Surrogate-model predictions

crystal & case & functional & complex binding energy ((As_O–La_Hf)• from As_O•• + La_Hf′, > 0 is attractive) [eV] \\
\hline
monoclinic HfO2 & arsenic–lanthanum complex (As_O–La_Hf) & estimated hybrid DFT (HSE06) & 1.07 \\